Y₂Ta₅N₄ (space group R-3m) | ML-r²SCAN+rVV10 | elastic constant (C44) 131.7 GPa
FeSc₄ (space group I4/m) | ML-DFT (r2SCAN) | mean interband ε2 from 800 to 2500 nm 30.9
BaCa2Sn3Te6 (space group C2/m) | ML-r²SCAN+rVV10 | elastic constant (C12) 18 GPa
CUO₂(HSeO₃)(SeO₃) (space group P2₁/c) | ML-hybrid DFT (HSE06) | predicted least direct gap with spin-orbit coupling 3.94 eV